Neural-network predictions for real and hypothetical materials (not simulated directly):

amorphous B16Ni52P5Ta27 alloy
functional: ML-DFT-r2SCAN
remark: a learned potential made the glass
mass density: 11.60 g/cm³

Ag(111)/1L-HfS2 contact
functional: ML-r²SCAN+rVV10 with HSE06 band edges
remark: this method failed a lab check
φBn: 0.24 eV

ordered In0.875Al0.125As (F-43m, No. 216), Cr-for-As substitution, in the growth that favours it most
functional: ML-r²SCAN+rVV10 with HSE06 band edges
remark: further charges may be stable
formation energy with the Fermi level at midgap: 1.91 eV

cadmium antimonide (Pbca, No. 61), neutral missing Cd atom, Cd-rich
functional: ML-DFT-r2SCAN
formation energy: 0.91 eV

Ti4InC2As(10-10) surface (P-6m2, No. 187)
functional: ML-DFT-PBEsol
workfunction: 4.21 eV

RhTe2/1L-α-In2Se3 (octahedral In down) contact
functional: ML-r²SCAN+rVV10
unrelaxed work of adhesion: 0.33 J m-2

BeSe (P63mc), Br on Se's site
functional: ML-DFT-HSE06
remark: further charges may be stable
(0/1+) charge transition level above the VBM: 3.66 eV

SrMgBiI(0001) surface (R-3m, No. 166)
functional: ML-r²SCAN+rVV10
specific surface energy: 0.17 J m-2

ZrPt9Sn2 (P4/mmm)
functional: ML-DFT-r2SCAN
compression modulus: 225 GPa

Ba3P4(110)/FeSe2(010) interface
functional: ML-r²SCAN+rVV10 with HSE06 band edges
hole barrier from the film into the substrate: 0.17 eV

LaScMg4 (F-43m, No. 216)
functional: ML-DFT-r2SCAN
estimated energy band gap: 0.00 eV

Zr3Cu4Si2/BeTe(110) Schottky contact
functional: ML-DFT-r2SCAN
interfacial energy σ: 0.63 J m-2

GaCa2(023) surface (Cmcm, No. 63)
functional: ML-DFT-r2SCAN
workfunction: 2.83 eV

a-B0.49Si0.46P0.05O1.78
functional: ML-r²SCAN+rVV10
remark: a learned potential made the glass
mass density: 2.06 g/cm³

TaFe2B2(120) surface (Pmc21, No. 26)
functional: ML-DFT-r2SCAN
workfunction: 4.61 eV

TbTm7Te8Rh8 (F-43m, No. 216)
functional: ML-r²SCAN+rVV10
mh: 0.45 m0

Y7Co8O24(010) surface (Cm, No. 8), from the bulk band edges
functional: ML-DFT-HSE06
ionization potential (IP): 5.59 eV

VPt/6H-SiC(000-1) Schottky contact
functional: ML-DFT-r2SCAN
interfacial energy σ: 1.32 J m-2

Ru on c-BN(001)
functional: ML-r²SCAN with HSE06 band edges
remark: this method failed a lab check
φBn: 3.57 eV

KYMgSeS2 (R3m, No. 160)
functional: ML-r²SCAN+rVV10
static dielectric constant: 9.8

a-Sr0.9H0.1 (mass density 2.066 g cm⁻³)
functional: ML-DFT-r2SCAN
remark: a learned potential made the glass
static relative permittivity: 13.6

Cu2In2SeS3 (C2, No. 5), Si-for-S substitution
functional: ML-r²SCAN with HSE06 band edges
remark: further charges may be stable
(1-/0) charge transition level above the VBM: 0.71 eV

CoSn2(110) deposited on hexagonal ZnS(0001)A [4H polytype]
functional: ML-r²SCAN+rVV10 with HSE06 band edges
remark: this method failed a lab check
φBn: 1.70 eV

HgCu2SiTe4 (I-42m, No. 121)
functional: ML-r²SCAN+rVV10
formation energy per atom: -0.12 eV per atom

In2Hg3Bi2S (R-3m, No. 166)
functional: ML-r²SCAN+rVV10
formation energy per atom: -0.07 eV per atom

C26H36N2O2 (P-1, No. 2)
functional: ML-r²SCAN and r²SCAN+rVV10
high-frequency relative permittivity: 2.78

cadmium arsenate (P21/c, No. 14), H in an interstitial position
functional: ML-DFT-HSE06
remark: further charges may be stable
(0/1+) charge transition level above the VBM: 3.50 eV

Ba2Sr3V3CoPt2 (Cmmm, No. 65)
functional: ML-DFT-r2SCAN
formation energy per atom: -0.23 eV per atom

two-layer Zr5P2Te4
functional: ML-r²SCAN+rVV10
remark: this method failed a lab check
reversible work of separation per unit interface area: 0.381 J m-2

C9H25NOKGe2 (P-1, No. 2)
functional: ML-r²SCAN+rVV10
electron effective mass m*: 1.04 m0

Tl2CeYS4 (P2/m, No. 10)
functional: ML-DFT-r2SCAN
mh: 26.4 m0

Sr2Hf4NbCoCu3Sn2 (C2/m, No. 12)
functional: ML-r²SCAN+rVV10
formation energy per atom: -0.26 eV per atom